Values estimated by a neural network for possibly hypothetical materials (not simulated directly):

## CaMgO12Pb4Te2 (P42, No. 77)
ML-r2SCAN+U results
CBM effective mass: 0.65 mₑ

## BeSe4Zn3 (P-43m, No. 215), Pt_Zn, growth conditions most conducive to defect formation
ML-r2SCAN with HSE06 band edges results
remark: further charges may be stable
E_form (E_F at midgap): 1.93 eV

## Cu2SrZr2 (P4/nmm, No. 129)
ML-r2SCAN results
unscreened plasma frequency: 2.94 eV

## Ge2Ir3Sc2Sn (Fm-3m, No. 225)
ML-r2SCAN results
elastic shear modulus: 60 GPa

## junction between GaAs and In0.1875Al0.1875Ga0.625As, pseudomorphic on GaAs(110)
ML-HSE06 with spin–orbit coupling results
remark: this method failed a lab check
valence band offset (GaAs relative to In0.1875Al0.1875Ga0.625As): 0.00 eV

## Mg3S4Sn2Te12 (P1, No. 1)
ML-r2SCAN+rVV10 results
CBM effective mass: 0.39 mₑ

## digadolinium carbide (R-3m, No. 166), (0001) facet
ML-r2SCAN results
vacuum work function: 3.59 eV

## AgAlSe3Zn (Cm, No. 8), V_Se⁰, Se-rich
ML-r2SCAN+rVV10 results
formation enthalpy: 2.30 eV